Surrogate-model predictions

At the surrogate HSE06 level, a complex of a C atom occupying an O lattice site and a C atom occupying an O lattice site (CO–CO) in hexagonal La$_{2}$O$_{3}$ (remark: shallow levels aren't counted) shows a (-1/-2) CTL below the CBM of 1.2 eV.
According to ML-estimated HSE06, Be on Hf's site next to Mg on Hf's site in monoclinic HfO2 (space group P21/c) (remark: shallow levels aren't counted) has a (-2/-4) CTL below the CBM of 3.49 eV.
According to ML-HSE06, a complex of a Ca atom occupying a Sc lattice site and a S atom occupying an O lattice site (CaSc–SO) in bixbyite Sc$_{2}$O$_{3}$ (remark: shallow levels aren't counted) has a (+3/+1) CTL below the CBM of 4.04 eV.
According to estimated HSE06, a complex of a P atom occupying a Si lattice site and a vacant Si site (PSi–VSi) in 3C-SiC (remark: shallow levels aren't counted) has a (+1/0) CTL below the CBM of 1.5 eV.
At the ML-estimated HSE06 level, Re on Ti's site next to Sc on Sr's site in tetragonal SrTiO3 (space group I4/mcm) (remark: shallow levels aren't counted) shows a (+1/0) CTL below the CBM of 0.11 eV.
At the estimated HSE06 level, a complex of antisite O on the Zr sublattice and a Ti atom occupying a Zr lattice site (OZr–TiZr) in monoclinic ZrO$_{2}$ (remark: shallow levels aren't counted) shows a (+1/0) CTL below the CBM of 3.73 eV.
According to ML-HSE06, Fe on Ga's site next to In on Ga's site in zinc-blende GaAs (space group F-43m) (remark: shallow levels aren't counted) has a (0/-1) CTL below the CBM of 0.83 eV.
At the ML-HSE06 level, Ti on Ge's site next to interstitial Mn in diamond-cubic Ge (space group Fd-3m) (remark: shallow levels aren't counted) shows a (+1/0) CTL below the CBM of 0.08 eV.
At the surrogate HSE06 level, a complex of an In atom occupying a Ga lattice site and a Mo atom occupying a Ga lattice site (InGa–MoGa) in GaN (remark: shallow levels aren't counted) shows a (+3/+2) CTL below the CBM of 2.41 eV.
At the ML-estimated HSE06 level, a complex of an Al atom occupying a Ga lattice site and an As atom occupying an O lattice site (AlGa–AsO) in β-Ga$_{2}$O$_{3}$ (remark: shallow levels aren't counted) shows a (+1/0) CTL below the CBM of 1.74 eV.
According to ML-estimated HSE06, a complex of a S atom occupying an O lattice site and an interstitial F atom (S$_{O}$–F$_{i}$) in cubic In$_{2}$O$_{3}$ (remark: shallow levels aren't counted) has a (+3/+1) CTL below the CBM of 1.56 eV.
At the surrogate HSE06 level, interstitial Cu next to interstitial Fe in α-quartz SiO2 (space group P3221) (remark: shallow levels aren't counted) shows a (+4/+3) CTL below the CBM of 7.46 eV.
According to estimated HSE06, a complex of a Mn atom occupying an In lattice site and a vacant P site (MnIn–VP) in InP (remark: shallow levels aren't counted) has a (+2/0) CTL below the CBM of 0.94 eV.
According to ML-estimated HSE06, a complex of a substitutional Br dopant and a substitutional Ge dopant (BrSi–GeSi) in Si (remark: shallow levels aren't counted) has a (+3/+2) CTL below the CBM of 0.9 eV.
According to ML-predicted HSE06, a complex of a F atom occupying an O lattice site and a N atom occupying an O lattice site (FO–NO) in ZnO (remark: shallow levels aren't counted) has a (+1/0) CTL below the CBM of 1.63 eV.
According to ML-predicted HSE06, a complex of a Fe atom occupying an Al lattice site and a Re atom occupying an Al lattice site (FeAl–ReAl) in AlN (remark: shallow levels aren't counted) has a (+1/0) CTL below the CBM of 2.68 eV.